Surrogate-model predictions

{"compound": "α-quartz silicon dioxide", "system": "Fe–C complex (Fe_i–C_O)", "method": "ML-estimated HSE06", "complex binding energy for C_O^{+} + Fe_i^{+} ⇌ (C_O-Fe_i)^{2+} (isolated defects minus complex) [eV]": 1.64}
{"compound": "MgO (magnesia)", "system": "Ni–H complex (Ni_i–H_i)", "method": "surrogate HSE06", "remark": "shallow levels aren't counted", "(+/-) transition level above the valence band [eV]": 4.99}
{"compound": "SiC", "space_group": "P63mc", "system": "S migration by the vacancy mechanism, 4H, on Si's site, paired with a vacancy of Si, charge +2", "method": "estimated r2SCAN", "migration barrier [eV]": 5.93}
{"compound": "monoclinic HfO2", "space_group": "P21/c", "system": "In on Hf's site next to Na on Hf's site", "method": "ML-estimated HSE06", "remark": "shallow levels aren't counted", "(-/2-) double acceptor level below the conduction band [eV]": 4.47}
{"compound": "beta-gallia", "system": "Cu–C complex (Cu_Ga–C_O)", "method": "ML-predicted HSE06", "complex binding energy for C_O^{4+} + Cu_Ga^{-} ⇌ (C_O-Cu_Ga)^{3+} (isolated defects minus complex) [eV]": 3.86}
{"compound": "C", "space_group": "Fd-3m", "system": "Cd migration by the vacancy mechanism, diamond-cubic, on C's site, paired with a vacancy of C, charge +2", "method": "surrogate r2SCAN", "migration barrier [eV]": 8.42}
{"compound": "GaN (gallium(III) nitride)", "system": "Si–Al complex (Si_N–Al_Ga)", "method": "ML-predicted HSE06", "complex binding energy for Al_Ga^{0} + Si_N^{+} ⇌ (Al_Ga-Si_N)^{+} (isolated defects minus complex) [eV]": -0.13}
{"compound": "rutile stannic oxide", "system": "Na–Y complex (Na_i–Y_Sn)", "method": "ML-HSE06", "complex binding energy for neutral defects (isolated defects minus complex) [eV]": 2.72}
{"compound": "rhombohedral lanthanum aluminum oxide", "space_group": "R-3c", "system": "Ta diffusing interstitially, q = +1", "method": "ML-predicted r2SCAN", "migration barrier [eV]": 1.63}
{"compound": "h-boron nitride", "system": "Li–C complex (Li_i–C_N)", "method": "ML-estimated HSE06", "complex binding energy for EF at the CBM (isolated defects minus complex) [eV]": 0.77}
{"compound": "anatase TiO2", "space_group": "I41/amd", "system": "Na on Ti's site next to interstitial Cu", "method": "ML-predicted HSE06", "complex binding energy for Na_Ti^{3-} + Cu_i^{2+} ⇌ (Na_Ti-Cu_i)^{-} (isolated defects minus complex) [eV]": 0.92}
{"compound": "monoclinic HfZrO4 (HZO)", "space_group": "Pc", "system": "Cr–vacancy complex (Cr_i–V_Zr), alloy in an ordered configuration", "method": "ML-predicted HSE06", "complex binding energy for V_Zr^{3-} + Cr_i^{3+} ⇌ (V_Zr-Cr_i)^{0} (isolated defects minus complex) [eV]": 5.05}
{"compound": "bixbyite indium sesquioxide", "space_group": "Ia-3", "system": "Be–Hf complex (Be_i–Hf_In)", "method": "surrogate HSE06", "complex binding energy for Hf_In^{+} + Be_i^{2+} ⇌ (Hf_In-Be_i)^{3+} (isolated defects minus complex) [eV]": -0.73}
{"compound": "wurtzite beryllia", "space_group": "P63mc", "system": "Co–Mo complex (Co_i–Mo_Be)", "method": "ML-HSE06", "complex binding energy for Mo_Be^{2+} + Co_i^{2+} ⇌ (Mo_Be-Co_i)^{4+} (isolated defects minus complex) [eV]": -2.61}
{"compound": "YOF", "space_group": "R-3m", "system": "Br migration by the interstitial mechanism, rhombohedral, charge +3", "method": "ML-predicted r2SCAN", "migration barrier [eV]": 1.85}
{"compound": "monoclinic InGaZnO4 (IGZO)", "space_group": "P2/m", "system": "Y–S complex (Y_In–S_O), alloy in an ordered configuration", "method": "surrogate HSE06", "complex binding energy for EF at the VBM (isolated defects minus complex) [eV]": 0.15}
{"compound": "ZrSiO4", "space_group": "I41/amd", "system": "Mg on Zr's site next to W on Zr's site", "method": "ML-estimated HSE06", "remark": "shallow levels aren't counted", "acceptor ionization energy (0/-) [eV]": 3.64}
{"compound": "zinc-blende GeSi", "space_group": "F-43m", "system": "substitutional vanadium on the Si site adjacent to substitutional C on the Si site, alloy in an ordered configuration", "method": "surrogate HSE06", "complex binding energy for EF at the CBM (isolated defects minus complex) [eV]": 0.12}
{"compound": "AlAs (aluminum arsenide)", "system": "Ta–C complex (Ta_Al–C_As)", "method": "ML-estimated HSE06", "complex binding energy for EF at midgap (isolated defects minus complex) [eV]": 0.79}
{"compound": "cubic yttrium(III) oxide", "space_group": "Ia-3", "system": "Cu–Ge complex (Cu_i–Ge_Y)", "method": "estimated HSE06", "complex binding energy for Ge_Y^{-} + Cu_i^{+} ⇌ (Ge_Y-Cu_i)^{0} (isolated defects minus complex) [eV]": 1.18}
{"compound": "ZnO (zinc(II) oxide)", "system": "H diffusing interstitially, q = -1", "method": "estimated r2SCAN", "migration barrier [eV]": 1.02}
{"compound": "β-silicon nitride", "space_group": "P63/m", "system": "S diffusing interstitially, q = +1", "method": "ML-predicted r2SCAN", "migration barrier [eV]": 0.65}
{"compound": "zinc-blende ZnS", "space_group": "F-43m", "system": "Cl on S's site next to Ge on Zn's site", "method": "surrogate HSE06", "remark": "shallow levels aren't counted", "(3+/+) transition level above the valence band [eV]": 0.88}
{"compound": "AlN (aluminum nitride)", "system": "Cr–Be complex (Cr_i–Be_Al)", "method": "ML-HSE06", "remark": "shallow levels aren't counted", "(2+/+) double donor level above the valence band [eV]": 0.95}